Machine-learning estimates, not calculations

| compound | space group | case | functional | result |
|---|---|---|---|---|
| 3C-CSi | - | pair made of a carbon-on-silicon antisite defect and a tin dopant on a carbon site (C_Si–Sn_C) | ML-estimated HSE06 | association energy (Fermi energy at the valence band edge, positive if bound) 2.29 eV |
| monoclinic HfO2 | P21/c | S on O's site next to interstitial Fe | surrogate HSE06 | association energy (S_O•• + Feᵢ••• → (S_O-Feᵢ)•••••, positive if bound) -0.79 eV |